Properties predicted by machine learning for materials that may not exist (not calculations)

The (201) surface of BaSc3InN2 (P4/nmm) was studied in ML-RPBE, where its hydrogen adsorption energy calculated with the RPBE functional equals -0.7 eV.